This document contains no calculations or measurements, only machine-learned estimates of what each named method would give. Some random noise has been added.

With estimated HSE06, the attachment energy (one extra neutral interstitial joining a neutral cluster, positive if bound) for the F interstitial trapped by a cluster of two Bi substituted next to a vacancy in α-Ge is 1.68 eV.
The table lists the estimated HSE06 interstitial trapping energy (energy before capture minus energy after, neutral charge states throughout) for an extra Ti atom between lattice sites bound to the Bi2V complex in α-Ge as 2.0 eV.
This section concerns the Bi(0001)/MoO$_2$(-101) (tugarinovite type) boundary decorated with F at an areal density of 4.4 nm^-2 (remark: not checked against measurements), whose relaxed separation work in estimated r²SCAN is 0.2 J/m².
For the C_Ti–Cuᵢ pair in anatase titanium(IV) oxide, the estimated HSE06 binding energy (positive if they attract) (between neutral defects) is 1.2 eV.
Using estimated HSE06, we find that the association energy (energy cost of separating the pair) for neutral pair from neutral constituents for Bi on Ga's site next to interstitial Pd in β-Ga2O3 (C2/m) is about 0.94 eV.
Property: relaxed film-substrate work of separation; system: Pt(111) bonded to PbF$_2$(111) (fluorite type) with H at 1/4 monolayer coverage in between (remark: not checked against measurements); estimated r²SCAN value: 0.4 J/m².
This section concerns the Rh(111)/MoN(10-11) (δ-MoN type) junction incorporating S at an areal density of 8.5 nm^-2 (remark: this method has passed no lab check, and failed one on pairs that react), whose work of separation in estimated r2SCAN+rVV10 is 2.3 J/m².
In this work, the solute segregation energy (energy with the dopant at its preferred interface site less that with it in the semiconductor) for interstitial Ru at the YSi/Ge(110) interface (remark: an idealized interface) at the estimated r²SCAN level is -2.8 eV.
Method: estimated HSE06; property: binding energy (neutral defects, isolated defects minus complex); structure: Pt on Ga's site next to Si on Ga's site in wurtzite GaN (P63mc); value: about 0.74 eV.
The estimated r2SCAN+rVV10 functional places the separation energy per unit area (after relaxation, impurity kept on the side that minimizes the energy) for an overlayer of Cu(001) on N-ended TaN(10-12) (tungsten carbide structure) with an amount of H equivalent to 0.68 ML at the buried interface (remark: this method has passed no lab check, and failed one on pairs that react) at about 1.14 J/m².
Note that the estimated HSE06 binding energy Eb (neutral defects, isolated defects minus complex) for the oxygen–sodium complex (O(N)–Na(i)) in hexagonal BN is 1.6 eV.
The E_b (> 0 is attractive) for neutral defects that estimated HSE06 assigns to C on O's site next to Se on O's site in monoclinic ZrO2 (P21/c) is about 1.01 eV.
